Surrogate-model predictions

When W on Hf's site next to interstitial Li in monoclinic HfO2 is calculated with ML-HSE06, the charge-neutral pair binding energy is 1.06 eV.